Within ML-DFT (r2SCAN), orthorhombic SrAl4Se7 in Pmn21 is found to have a static relative permittivity of 12.2.

Within ML-DFT (r2SCAN), monoclinic BaAg2CdV2O8 in Pm is found to have a static relative permittivity of 14.8.

monoclinic AgGa(WO4)2 in C2/m was studied in ML-hybrid DFT (HSE06), where its static relative permittivity equals 14.5.

Na2Ga2Te3 in R32 was studied in ML-DFT (r2SCAN), where its static relative permittivity equals 12.3.

Within ML-r2SCAN and r2SCAN+rVV10, cubic Na8GeSb4 in Fd-3m is found to have a static relative permittivity of 10.9.

monoclinic SrCd2WO6 in P21/m was studied in ML-hybrid DFT (HSE06), where its static relative permittivity equals 30.6.

monoclinic CdV2F12 in P21 was studied in ML-r2SCAN+U and HSE06, where its static relative permittivity equals 6.27.

Within ML-r2SCAN+U and HSE06, orthorhombic CoPO4 in Pnma is found to have a static relative permittivity of 12.1.

tetragonal Rb6Sb2Se3S3 in I41md was studied in ML-r2SCAN and r2SCAN+rVV10, where its static relative permittivity equals 7.3.

monoclinic AcCuSe2 in P21/c was studied in ML-DFT (r2SCAN), where its static relative permittivity equals 17.9.

CsSb4F13 in I-4 was studied in ML-DFT (r2SCAN), where its static relative permittivity equals 15.8.

Within ML-r2SCANh, orthorhombic HgZn2Te3 in Cmc21 is found to have a static relative permittivity of 11.9.